Surrogate-model predictions

Calculations on PrPt2(111) with a Hf3Al3C5(0001) overlayer with ML-predicted r²SCAN+rVV10 yield a work of separation W_sep of 3.37 J/m^2.
With ML-predicted r²SCAN+rVV10, we obtain for V2GaC(0001) with an InTe(111) overlayer a work of separation W_sep of 2.61 J/m^2.
Calculations on Fm-3m Al(111) on Fm-3m CsF(100) with ML-predicted r²SCAN+rVV10 (remark: this method failed a lab check: work of separation) yield a work of separation W_sep of 0.25 J/m^2.
Calculations on Ta(110) with a RuO2(101) overlayer with ML-predicted r²SCAN+rVV10 yield a work of separation W_sep of 5.43 J/m^2.
With ML-predicted r²SCAN+rVV10, we obtain for SrF2(111) with a Ta(110) overlayer (remark: this method failed a lab check: work of separation) a work of separation W_sep of 0.73 J/m^2.
Calculations on La2GeI2(0001) with a Ti6Ge5(011) overlayer with ML-predicted r²SCAN+rVV10 (remark: this method failed a lab check: work of separation) yield a work of separation W_sep of 0.61 J/m^2.
Calculations on NbTe4(111) with a ScPd3(111) overlayer with ML-predicted r²SCAN+rVV10 yield a work of separation W_sep of 1.93 J/m^2.
With ML-predicted r²SCAN+rVV10, we obtain for BaSnO3(100) with a LaH2(110) overlayer (remark: this method failed a lab check: work of separation) a work of separation W_sep of 2.8 J/m^2.